Estimated by a model fitted to DFT

orthorhombic BaCu<sub>2</sub>S<sub>2</sub>(100)/orthorhombic Au<sub>2</sub>O<sub>3</sub>(010) interface by estimated r²SCAN+rVV10 => work of separation 2.6 J/m²
hexagonal Ta<sub>2</sub>AlC(0001)/cubic Rb<sub>2</sub>Se(111) interface by estimated r²SCAN+rVV10 (remark: this method failed a lab check: work of separation) => work of separation 0.4 J/m²
C2/m Ni3Sn4(100) on P63/mmc Pm(0001) by estimated r²SCAN+rVV10 => work of separation 3.2 J/m²
Fm-3m HfC(100) on P4/mmm MnPt(001) by estimated r²SCAN+rVV10 => work of separation 2.9 J/m²
interface between Ir(001) and rhombohedral trifluoride-type AlF<sub>3</sub>(11−20) by estimated r²SCAN+rVV10 (remark: this method failed a lab check: a work of adhesion's change between two substrates) => work of separation 0.3 J/m²
hexagonal Zr(0001)/tetragonal IrO<sub>2</sub>(101) interface by estimated r²SCAN+rVV10 => work of separation 6.5 J/m²
hexagonal Be(10-10)/tetragonal Ca<sub>4</sub>P<sub>2</sub>O(001) interface by estimated r²SCAN+rVV10 (remark: this method failed a lab check: work of separation) => work of separation 1.2 J/m²
P63/mmc Ti2GaN(10-11) on I4/m Ti4O5(001) by estimated r²SCAN+rVV10 => work of separation 2.2 J/m²
hexagonal Cd(10-10)/orthorhombic CuSbS<sub>2</sub>(001) interface by estimated r²SCAN+rVV10 (remark: this method failed a lab check: work of separation) => work of separation 0.6 J/m²
cubic Ta(110)/monoclinic Ni<sub>3</sub>Sn<sub>4</sub>(20-1) interface by estimated r²SCAN+rVV10 => work of separation 3.3 J/m²
tetragonal ZrSiS(001)/cubic Rh(111) interface by estimated r²SCAN+rVV10 => work of separation 2.1 J/m²
cubic LaZn(110)/orthorhombic GdAlO<sub>3</sub>(100) interface by estimated r²SCAN+rVV10 (remark: this method failed a lab check: work of separation) => work of separation 1.7 J/m²
orthorhombic YSi(111)/orthorhombic HfSi(001) interface by estimated r²SCAN+rVV10 => work of separation 2.1 J/m²
orthorhombic Ti<sub>6</sub>Ge<sub>5</sub>(110)/cubic ZrMo<sub>2</sub>(111) interface by estimated r²SCAN+rVV10 => work of separation 4.4 J/m²
interface between Y(0001) and TiO<sub>2</sub>(001) (brookite type) by estimated r²SCAN+rVV10 (remark: this method failed a lab check: a work of adhesion's change between two substrates) => work of separation 2.8 J/m²
cubic LaMg<sub>2</sub>(111)/hexagonal NiSb(10-10) interface by estimated r²SCAN+rVV10 => work of separation 2.3 J/m²
interface between La(111) and matlockite-type LaOCl(001) by estimated r²SCAN+rVV10 (remark: this method failed a lab check: a work of adhesion's change between two substrates) => work of separation 0.6 J/m²
cubic Ir(111)/rhombohedral LiPb(11-20) interface by estimated r²SCAN+rVV10 => work of separation 2.7 J/m²
orthorhombic NiSi(001)/trigonal HfTe<sub>2</sub>(0001) interface by estimated r²SCAN+rVV10 => work of separation 0.7 J/m²
hexagonal Er(0001)/orthorhombic CaTi<sub>2</sub>O<sub>4</sub>(001) interface by estimated r²SCAN+rVV10 => work of separation 2.5 J/m²
Pm-3m CuAu3(100) on Cmcm ZrSi2(010) by estimated r²SCAN+rVV10 => work of separation 3.1 J/m²
interface between Cr(110) and rock salt-type SrO(110) by estimated r²SCAN+rVV10 (remark: this method failed a lab check: a work of adhesion's change between two substrates) => work of separation 1.8 J/m²
F-43m CdS(110) on Pnma PbCl2(100) by estimated r²SCAN+rVV10 => work of separation 0.4 J/m²
orthorhombic NiSi(111)/hexagonal Ho(0001) interface by estimated r²SCAN+rVV10 => work of separation 3.7 J/m²